ML-r2SCAN gives the lanthanum gold nitride La2Au2N3 (C2/m) a spectral width of the hyperbolic regime of 0.279 eV.
ML-r2SCAN gives intermetallic GdAl2Ag (Fm-3m) a universal anisotropic index of 0.34.
ML-r²SCAN+rVV10 predicts that La3Y3GeBiTe8 (Pmn21) has a Fermi-level DOS including spin-orbit effects of 0.291 per eV per atom.
ML-HSE06 predicts that a (001)-oriented surface of Al16GeSe15S7 (P21/m) (from the bulk band edges) has an EA of 3.56 eV.